formula & space group & case & theory & migration barrier [eV] \\
\hline
yttrium tetraboride (YB₄) & P4/mbm, #127 & B vacancy hopping, path: the easiest & ML-r²SCAN on a learned potential's paths & 0.86 \\